Surrogate-model predictions

## zinc-blende AlAs in F-43m, #216, complex formed by an In atom occupying an Al lattice site and a La atom occupying an Al lattice site
ML-HSE06 hybrid DFT results
E_b (energy released on pairing) for Fermi energy at the conduction band edge: -0.03 eV